Estimated by a model fitted to DFT

With ML-predicted HSE06, we obtain for diffusion of O-site Te via O vacancies in corundum aluminum(III) oxide (R-3c) (q=+2) a migration barrier of 3.24 eV.

Calculations on diffusion of Ga-site Hf via Ga vacancies in gallium monophosphide (q=-2) with ML-predicted HSE06 yield a migration barrier of 2.16 eV.

Calculations on diffusion of Ti-site Ta via Ti vacancies in rutile titanium(IV) oxide (P4<sub>2</sub>/mnm) (q=-3) with surrogate r²SCAN yield a migration barrier of 2.43 eV.

With ML-r²SCAN, we obtain for Pd diffusing interstitially in bulk 2H-tungsten(IV) sulfide (P6<sub>3</sub>/mmc) (q=+1) a migration barrier of 0.81 eV.

With estimated r²SCAN, we obtain for Te diffusing interstitially in bixbyite yttrium sesquioxide (Ia-3) (q=0) a migration barrier of 0.96 eV.

With ML-predicted r²SCAN, we obtain for diffusion of O-site Br via O vacancies in β-gallium sesquioxide (C2/m) (q=+1) a migration barrier of 3.43 eV.

With ML-predicted r²SCAN, we obtain for W migration by the interstitial mechanism in SnO (P4/nmm) (tetragonal, charge +1) a migration barrier of 1.13 eV.

With surrogate r²SCAN, we obtain for Si diffusing interstitially in aluminium arsenide (q=+2) a migration barrier of 1.05 eV.

Calculations on Ba migration by the interstitial mechanism in SiC (F-43m) (3C, charge +2) with ML-r²SCAN yield a migration barrier of 2.31 eV.

With estimated HSE06, we obtain for Cl migration by the vacancy mechanism in AlN (P63mc) (wurtzite, on N's site, paired with a vacancy of N, charge +3) a migration barrier of 4.64 eV.

With estimated r²SCAN, we obtain for Ta diffusing interstitially in garnet Y<sub>3</sub>Al<sub>5</sub>O<sub>12</sub> (Ia-3d) (q=+5) a migration barrier of 1.81 eV.

Calculations on Lu migration by the vacancy mechanism in Sc2O3 (Ia-3) (bixbyite, on Sc's site, paired with a vacancy of Sc, charge -3) with ML-predicted r²SCAN yield a migration barrier of 2.82 eV.

Calculations on Te diffusing interstitially in orthorhombic disilicon dinitride oxide (Cmc2<sub>1</sub>) (q=0) with surrogate r²SCAN yield a migration barrier of 0.82 eV.

With ML-r²SCAN, we obtain for Br diffusing interstitially in cadmium(II) telluride (q=-1) a migration barrier of 0.81 eV.

Calculations on Sb migration by the interstitial mechanism in ZnTe (F-43m) (zinc-blende, charge +3) with surrogate HSE06 yield a migration barrier of 1.29 eV.

Calculations on Te diffusing interstitially in monoclinic zirconium(IV) oxide (P2<sub>1</sub>/c) (q=0) with estimated HSE06 yield a migration barrier of 1.81 eV.

With ML-r²SCAN, we obtain for La migration by the vacancy mechanism in GaSb (F-43m) (zinc-blende, on Ga's site, paired with a vacancy of Ga, charge -3) a migration barrier of 2.19 eV.

Calculations on Ge diffusing interstitially in bixbyite diindium trioxide (Ia-3) (q=+2) with ML-estimated HSE06 yield a migration barrier of 1.31 eV.

With ML-predicted HSE06, we obtain for diffusion of O-site C via O vacancies in rutile germanium(IV) oxide (P4<sub>2</sub>/mnm) (q=-2) a migration barrier of 3.65 eV.

With surrogate r²SCAN, we obtain for diffusion of O-site N via O vacancies in zinc monoxide (q=+3) a migration barrier of 1.48 eV.

With surrogate r²SCAN, we obtain for diffusion of Co-site Cd via Co vacancies in hcp cobalt metal (P6<sub>3</sub>/mmc) a migration barrier of 0.96 eV.

With estimated r²SCAN, we obtain for Fe migration by the interstitial mechanism in C (Fd-3m) (diamond-cubic, charge 0) a migration barrier of 1.43 eV.

Calculations on Cr diffusing interstitially in germanium (q=+2) with estimated HSE06 yield a migration barrier of 0.67 eV.

With estimated HSE06, we obtain for vanadium migration by the interstitial mechanism in SiO2 (P3221) (α-quartz, charge 0) a migration barrier of 0.67 eV.

Calculations on diffusion of Ni-site Lu via Ni vacancies in nickel with surrogate r²SCAN yield a migration barrier of 1.54 eV.

Calculations on Pd migration by the vacancy mechanism in TiN (Fm-3m) (rock-salt, on N's site, paired with a vacancy of N) with ML-r²SCAN yield a migration barrier of 3.47 eV.

With surrogate HSE06, we obtain for Al diffusing interstitially in gallium monoarsenide (q=-1) a migration barrier of 1.12 eV.

With ML-r²SCAN, we obtain for diffusion of Mo-site Sr via Mo vacancies in molybdenum a migration barrier of 1.82 eV.

With ML-estimated r²SCAN, we obtain for Mn migration by the vacancy mechanism in Ti (P63/mmc) (hcp, on Ti's site, paired with a vacancy of Ti) a migration barrier of 0.7 eV.

Calculations on Ca diffusing interstitially in ordered ferroelectric hafnium zirconate (Pc) (q=+2) with ML-estimated r²SCAN yield a migration barrier of 2.01 eV.